{"formula": "C13H8CuF3Nb2S", "sg": "C2/m", "xc": "ML-r2SCAN+rVV10", "electron effective mass [mₑ]": 4.9}
{"formula": "SrSb2S4", "sg": "Cmcm", "xc": "ML-r2SCAN+rVV10", "electron effective mass [mₑ]": 0.248}
{"formula": "K3(O2)2F", "sg": "Immm", "xc": "ML-r2SCAN", "electron effective mass [mₑ]": 5.4}
{"formula": "Ge1 Se24 Si2 V12", "sg": "Imm2", "xc": "ML-r2SCAN", "electron effective mass [mₑ]": 1.78}
{"formula": "Br2 Cd1 H2 O2 Zn1", "sg": "C2221", "xc": "ML-r2SCAN+rVV10", "electron effective mass [mₑ]": 0.34}
{"formula": "Cu1 Mn1 O8 Sb2", "sg": "Cmmm", "xc": "ML-r2SCAN+U", "electron effective mass [mₑ]": 2.15}
{"formula": "Nb1 O3 S3 V1", "sg": "C2", "xc": "ML-HSE06 with spin-orbit coupling where it matters, over all directions", "electron effective mass [mₑ]": 1.75}
{"formula": "C19H14NP", "sg": "P21", "xc": "ML-r2SCAN+rVV10", "electron effective mass [mₑ]": 5.8}
{"formula": "Al1 F5 Mg1", "sg": "C2/c", "xc": "ML-r2SCAN", "electron effective mass [mₑ]": 0.55}
{"formula": "PbCu2O4", "sg": "Pnma", "xc": "ML-r2SCAN+U", "electron effective mass [mₑ]": 0.88}
{"formula": "Lu2 O5 Zn2", "sg": "Pnma", "xc": "ML-r2SCAN", "electron effective mass [mₑ]": 0.38}
{"formula": "Co1 Mg2 O6 W1", "sg": "P21/c", "xc": "ML-r2SCAN+U", "electron effective mass [mₑ]": 3.4}
{"formula": "Cl1 Cs5 F4", "sg": "C2/m", "xc": "ML-r2SCAN+rVV10", "electron effective mass [mₑ]": 0.47}
{"formula": "I4 Na2 Sr1", "sg": "Pmn21", "xc": "ML-r2SCAN+rVV10", "electron effective mass [mₑ]": 0.47}
{"formula": "CsKTe3PbSe6O6", "sg": "R-3m", "xc": "ML-r2SCAN", "electron effective mass [mₑ]": 0.58}
{"formula": "Nd3VBi6O16", "sg": "C2/c", "xc": "ML-r2SCAN+U", "electron effective mass [mₑ]": 1.95}
{"formula": "Li5 Nb5 O25 Si1 Ti4", "sg": "P3", "xc": "ML-r2SCAN", "electron effective mass [mₑ]": 2.76}
{"formula": "Cs3Rb3CdCl8", "sg": "R-3m", "xc": "ML-r2SCAN+rVV10", "electron effective mass [mₑ]": 0.58}
{"formula": "In2 Na2 O3 S1", "sg": "C2", "xc": "ML-r2SCAN+rVV10", "electron effective mass [mₑ]": 0.31}
{"formula": "La(HSeO3)2·4H2O", "sg": "C2/c", "xc": "ML-r2SCAN+rVV10", "electron effective mass [mₑ]": 15.2}
{"formula": "NiPtSc2O6", "sg": "R-3", "xc": "ML-r2SCAN", "electron effective mass [mₑ]": 3.1}
{"formula": "Bi3O2S2I", "sg": "P4mm", "xc": "ML-r2SCAN", "electron effective mass [mₑ]": 0.239}
{"formula": "Ac2 P4 S10 Zr1", "sg": "Pnma", "xc": "ML-r2SCAN", "electron effective mass [mₑ]": 2.34}
{"formula": "B6 Ir1 O12", "sg": "R-3", "xc": "ML-r2SCAN", "electron effective mass [mₑ]": 11.9}